Machine-learning estimates, not calculations

1. hexagonal zirconium(101̄0)/cubic rubidium hexachlorostannate (100): ML-estimated r2SCAN+rVV10 (remark: this method failed a lab check: work of separation) ideal work of separation 0.63 J m-2
2. C2/m Ni3Sn4(100) on P-6m2 TaN(10-11): ML-estimated r2SCAN+rVV10 ideal work of separation 3.77 J m-2
3. trigonal neodymium oxide (0001)/hexagonal zinc sulfide (0001)B: ML-estimated r2SCAN+rVV10 ideal work of separation 0.95 J m-2
4. cubic cesium tellurium bromide (111)/cubic barium oxide (100): ML-estimated r2SCAN+rVV10 ideal work of separation 0.28 J m-2
5. R-3m Sb(0001) on Pnnm NiSb2(010): ML-estimated r2SCAN+rVV10 ideal work of separation 0.53 J m-2
6. hexagonal chromium aluminum carbide (0001)/rhombohedral CaPdF₆(011̄2): ML-estimated r2SCAN+rVV10 (remark: this method failed a lab check: work of separation) ideal work of separation 5.62 J m-2
7. cobalt(0001)–zirconium carbide (001) (rock salt type) interface: ML-estimated r2SCAN+rVV10 (remark: this method has passed no lab check, and failed one on pairs that react) ideal work of separation 2.99 J m-2
8. monoclinic Ni₃Sn₄(100)/tetragonal tin(100): ML-estimated r2SCAN+rVV10 ideal work of separation 2.05 J m-2
9. trigonal platinum diselenide (0001)/tetragonal Ca₄P₂O(001): ML-estimated r2SCAN+rVV10 (remark: this method failed a lab check: work of separation) ideal work of separation 0.66 J m-2
10. cubic platinum diphosphide (100)/orthorhombic strontium bismuth tantalate (100): ML-estimated r2SCAN+rVV10 ideal work of separation 1.97 J m-2
11. CuPd(110)–yttrium orthoaluminate (100) (orthorhombic perovskite type) interface: ML-estimated r2SCAN+rVV10 (remark: this method failed a lab check: a work of adhesion's change between two substrates) ideal work of separation 1.33 J m-2
12. monoclinic indium disilicate (110)/trigonal AgScSe₂(101̄0): ML-estimated r2SCAN+rVV10 ideal work of separation 1.09 J m-2
13. cubic Mo₃Al₂C(110)/cubic ZrRh₃(110): ML-estimated r2SCAN+rVV10 ideal work of separation 4.98 J m-2
14. tetragonal tungsten monoboride (112)/cubic VRh₃(100): ML-estimated r2SCAN+rVV10 ideal work of separation 5.12 J m-2
15. platinum(111)–gallium nitride (112̄0) (wurtzite type) interface: ML-estimated r2SCAN+rVV10 (remark: this method failed its lab check) ideal work of separation 2.26 J m-2
16. orthorhombic dicobalt silicide (100)/cubic TiW(100) [bcc (100)]: ML-estimated r2SCAN+rVV10 ideal work of separation 5.96 J m-2
17. cubic tantalum(100)/rhombohedral copper gallium oxide (011̄2): ML-estimated r2SCAN+rVV10 (remark: this method failed a lab check: work of separation) ideal work of separation 2.43 J m-2
18. Zr(0001) on Mg-ended MgB2(0001) (aluminium diboride structure): ML-estimated r2SCAN+rVV10 (remark: this method has passed no lab check, and failed one on pairs that react) ideal work of separation 2.61 J m-2
19. monoclinic tantalum triselenide (001)/cubic LaPt₂(110): ML-estimated r2SCAN+rVV10 ideal work of separation 1.67 J m-2
20. cubic holmium monotelluride (100)/tetragonal Ag₂BaGeS₄(001): ML-estimated r2SCAN+rVV10 (remark: this method failed a lab check: work of separation) ideal work of separation 0.77 J m-2
21. cubic Co₂MnSi(110)/hexagonal tantalum disilicide (101̄0): ML-estimated r2SCAN+rVV10 ideal work of separation 3.5 J m-2
22. cubic V₃Ge(100)/tetragonal indium bismuthide (001): ML-estimated r2SCAN+rVV10 ideal work of separation 1.91 J m-2
23. tetragonal tetrapalladium sulfide (110)/cubic silver(111): ML-estimated r2SCAN+rVV10 ideal work of separation 2.6 J m-2
24. tetragonal SrNb₄O₆(001)/tetragonal copper dialuminide (110): ML-estimated r2SCAN+rVV10 ideal work of separation 1.53 J m-2